A fitted model's guesses (not calculations)

tetragonal Ra5Te4Se6 [I41/amd]
functional: ML-r2SCAN + spin-orbit coupling
valence-band spin splitting: 0.00 meV

C10H15NiBrOP [P-1]
functional: ML-r2SCAN+rVV10 shifted to the HSE06 gap
Abbe coefficient: 22.9

trigonal Zr2Cu4As5 [P312]
functional: ML-r²SCAN
site magnetic moment (max.): 0.145 μ_B

tetragonal Ca3Y [P4/mmm]
functional: ML-r²SCAN
V/N: 40.6 A^3/atom

tetragonal C6AuZn [P4/mmm]
functional: ML-r²SCAN
remark: probably metallic, and in good metals electrons carry most of the heat
lower limit of lattice thermal conductivity: 1.33 W m-1 K-1

triclinic P2Au4BrClO8 [P-1]
functional: ML-r²SCAN
hydrostatic bulk modulus: 30 GPa

monoclinic YNAl [C2/m]
functional: ML-r2SCAN+rVV10
minimum plasma frequency: 2.11 eV

tetragonal ScW2 [I4/mmm]
functional: ML-r²SCAN
volume-normalised absorption cross-section of a small spherical particle in water over 700–1350 nm: 4.62 μm²/μm³

SrLaCH [P3m1]
functional: ML-r²SCAN
largest squared electromechanical coupling factor for thickness-shear vibration: 13.5 %

EuRu4P12 [Im-3]
functional: ML-r²SCAN
Poisson's coefficient ν: 0.235

trigonal Ti10GeSb6 [P-31m]
functional: ML-r²SCAN
imaginary relative permittivity (2nk) at 633 nm: 16.6

hexagonal Mg5Ga3Zn [P63/mcm]
functional: ML-r²SCAN
crystal density: 3.81 g cm⁻³

monoclinic Sr3Ti3As2PF3 [P21/c]
functional: ML-r²SCAN
elastic anisotropy (universal index): 0.47

tetragonal TaRhPd6 [I4/mmm]
functional: ML-r²SCAN
V/N: 15.0 A^3/atom

monoclinic CsAuTl [P21/c]
functional: ML-r²SCAN
plasmonic quality factor −ε1/ε2 at 633 nm: 0.21

rhombohedral Mg2ReZn3 [R-3m]
functional: ML-r²SCAN
remark: probably metallic, and in good metals electrons carry most of the heat
lower limit of lattice thermal conductivity: 0.93 W m-1 K-1

cubic Nb6Cd6P [Fd-3m]
functional: ML-r²SCAN
Re εr at 633 nm wavelength: 1.2

rhombohedral Ra2CuO2Cl [R-3m]
functional: ML-r2SCAN+rVV10
hydrostatic bulk modulus: 45 GPa

rhombohedral Al3Cu2AgP6S18 [R-3]
functional: ML-r2SCAN+rVV10
effective hole mass for density of states calculations: 5.7 m0

Ca2GeSb [Cmcm]
functional: ML-r²SCAN
imaginary part of the interband dielectric function at 1.25 eV: 6.9

rhombohedral SrCu(WO3)2 [R-3]
functional: ML-r²SCAN
crystal density: 7.68 g cm⁻³

orthorhombic C12H8Br2VN4 [Pmc21]
functional: ML-HSE06
Δn: 0.298

tetragonal Ni9Ge2Pt [P4mm]
functional: ML-r²SCAN
minimum unscreened plasma energy over polarizations: 2.73 eV

tetragonal ScIr2Si2 [P4/mbm]
functional: ML-r²SCAN
imaginary part of the interband dielectric function at 3 eV: 12.5